Estimated by a model fitted to DFT

At the ML-estimated HSE06 level, a F_O substitution paired with Mo substituting for Hf in HfO2 [Pca21] shows a E_B (neutral) of 1.36 eV.

At the surrogate HSE06 level, a nearest-neighbor pair of gallium in place of one titanium atom and arsenic at a titanium site in rutile TiO2 shows a binding energy (positive if they attract) (As_Ti(+1) + Ga_Ti(+1) → As_Ti–Ga_Ti(+2)) of 0.16 eV.